Hf$_2$ScRu [I222, no. 23] by ML-DFT (r2SCAN) → bulk modulus 121 GPa
Ta3Ru4Pd [Cmmm] by ML-DFT (r2SCAN) → bulk modulus 267 GPa
HfPtGa [P$\bar{6}$2m, no. 189] by ML-DFT (r2SCAN) → bulk modulus 180 GPa
AuCuSbF [P4/nmm, no. 129] by ML-DFT (r2SCAN) → bulk modulus 80 GPa